Estimated by a model fitted to DFT

[ML-predicted r2SCAN+rVV10] rock-salt TbAs(100)/hexagonal GdInO3(10-10) junction (remark: this method failed a lab check: work of separation): work of separation W_sep = 1.05 J/m²
[ML-predicted r2SCAN+rVV10] tetragonal PbTiO3(100)/orthorhombic PdF4(100) junction: work of separation W_sep = 1.55 J/m²
[ML-predicted r2SCAN+rVV10] cubic MgSe(100)/cubic ZnGa2O4(100) junction: work of separation W_sep = 1.22 J/m²
[ML-predicted r2SCAN+rVV10] P43212 Y2Ge2O7(100) on R-3m CuAlO2(01-12): work of separation W_sep = 0.97 J/m²
[ML-predicted r2SCAN+rVV10] cubic Ir(100)/tetragonal Cu2CdSnS4(001) junction (remark: this method failed a lab check: work of separation): work of separation W_sep = 2.51 J/m²
[ML-predicted r2SCAN+rVV10] cubic Ir(111)/antifluorite Rh2P(100) junction: work of separation W_sep = 4.92 J/m²
[ML-predicted r2SCAN+rVV10] rutile-structured MgF2(110) with a Sn(100) overlayer (remark: this method failed a lab check: a work of adhesion's change between two substrates): work of separation W_sep = 0.34 J/m²
[ML-predicted r2SCAN+rVV10] tetragonal Bi2O2Te(101)/rhombohedral Sr2NI(0001) junction: work of separation W_sep = 0.21 J/m²